Estimates, from a fitted model

Columns: ML-estimated work function Φ [eV]; ML-estimated melting temperature T_m [K]
Be3Sb2MoP2 | 4.86, 1458
Se0.74Ge0.26 | 5.12, 670
LuV10In2 | 4.09, 1628
ZnBi2S4 | 5.23, 1040
chromium hexaboride | 4.95, 2161
LaSe3 | 4.77, 1384
Al0.13Ga0.87N | 5.07, 2156
tetragonal K5Zn4Sn5H4O17N [I-4m2] | 4.44, 1240